# ML estimates for real and hypothetical materials (not first-principles results)

We ran ML-r²SCAN+rVV10 shifted to the HSE06 gap on Li4Yb2AlZn2As11 (P41) and found that its 589 nm absorption coefficient due to k-conserving transitions is 17 per μm.
We ran ML-r²SCAN+rVV10 shifted to the HSE06 gap on hexagonal Cl1 H1 Ni1 O1 (No. 186) and found that its 589 nm absorption coefficient due to k-conserving transitions is 0 per μm.
When triclinic Cr1 La1 O6 Ru1 (No. 1) is calculated with ML-r²SCAN+U shifted to the HSE06 gap, the 589 nm absorption coefficient due to k-conserving transitions is 1 per μm.
When orthorhombic Ag1 Fe1 K2 O3 (No. 67) is calculated with ML-r²SCAN+U shifted to the HSE06 gap, the 589 nm absorption coefficient due to k-conserving transitions is 0 per μm.
When monoclinic Ba2 O5 Sm2 (No. 14) is calculated with ML-r²SCAN shifted to the HSE06 gap, the 589 nm absorption coefficient due to k-conserving transitions is 0 per μm.
We ran ML-r²SCAN+rVV10 shifted to the HSE06 gap on monoclinic Cd2 P2 Se6 (No. 12) and found that its 589 nm absorption coefficient due to k-conserving transitions is 0 per μm.
We ran ML-r²SCAN+rVV10 shifted to the HSE06 gap on tetragonal Ag1 Ga5 S8 (No. 111) and found that its 589 nm absorption coefficient due to k-conserving transitions is 0 per μm.
We ran ML-r²SCAN shifted to the HSE06 gap on monoclinic Cu2 Nb2 O7 (No. 8) and found that its 589 nm absorption coefficient due to k-conserving transitions is 0 per μm.
When monoclinic Bi2 Co1 Ga1 O6 (No. 8) is calculated with ML-r²SCAN+U shifted to the HSE06 gap, the 589 nm absorption coefficient due to k-conserving transitions is 0 per μm.
We ran ML-r²SCAN+U shifted to the HSE06 gap on orthorhombic K2 Mn1 O4 (No. 62) and found that its 589 nm absorption coefficient due to k-conserving transitions is 0 per μm.
We ran ML-r²SCAN+rVV10 shifted to the HSE06 gap on orthorhombic C15H13Cl4N3Zn (No. 44) and found that its 589 nm absorption coefficient due to k-conserving transitions is 0 per μm.
We ran ML-r²SCAN+rVV10 shifted to the HSE06 gap on Tl3UBr2Cl6 (C2/m) and found that its 589 nm absorption coefficient due to k-conserving transitions is 0 per μm.